Estimates for ideal, clean interfaces

{"formula": "LaOCl (001) [P4/nmm]/BiS2 (10-1) [C2/m]", "xc": "ML-predicted r²SCAN+rVV10", "separation work [J m⁻²]": 0.4}
{"formula": "Pm-3m KHgF3(110) on I-42d CuInS2(110)", "xc": "ML-predicted r²SCAN+rVV10", "separation work [J m⁻²]": 1}
{"formula": "Fe(110) on B-ended YB2(0001) (aluminium diboride structure)", "xc": "ML-predicted r²SCAN+rVV10", "remark": "this method has passed no lab check, and failed one on pairs that react", "ideal work of separation (W_sep) [J m⁻²]": 5.7}
{"formula": "YCu5 (11-21) [P6/mmm]/BaAgSb (11-20) [P63/mmc]", "xc": "ML-predicted r²SCAN+rVV10", "remark": "this method failed a lab check: work of separation", "separation work [J m⁻²]": 1.7}
{"formula": "Tb (0001) [P63/mmc]/Nb3Au (111) [Pm-3n]", "xc": "ML-predicted r²SCAN+rVV10", "separation work [J m⁻²]": 3.3}
{"formula": "Im-3m Li(110) on P63/mmc SrAgP(0001)", "xc": "ML-predicted r²SCAN+rVV10", "remark": "this method failed a lab check: work of separation", "separation work [J m⁻²]": 1.4}
{"formula": "I23 Bi12SiO20(110) on Pm-3m Ca3SnO(110)", "xc": "ML-predicted r²SCAN+rVV10", "separation work [J m⁻²]": 2.3}
{"formula": "PrMg2 (110) [Fd-3m]/CsBr (110) [Pm-3m]", "xc": "ML-predicted r²SCAN+rVV10", "remark": "this method failed a lab check: work of separation", "separation work [J m⁻²]": 0.5}